Surrogate-model predictions for materials that may not exist (not simulated directly)

Calculations on tetragonal Cu2GeMgTe4 (space group #121) with ML-r²SCAN+rVV10 yield an αV/3 at room temperature of 8.5 ppm/°C.